Estimated by a model fitted to DFT

Task: estimate the surrogate r²SCAN+rVV10 result for I4/mmm Y2BiO2(001) on P63/mmc Os(0001).
Answer: work of separation 3.38 J/m²